# ML estimates for known or invented materials (not first-principles results)

Crystal & Method & Remark & Vth change [V] \\
\hline
amorphous SiO$_{2}$/HfO$_{2}$ gate stack with 10.9×10¹⁴ cations/cm² in its YO_x dipole layer & ML-DFT-r2SCAN & a learned potential made the glass; this method failed a lab check; the HfO2 is largely crystalline & -0.389 \\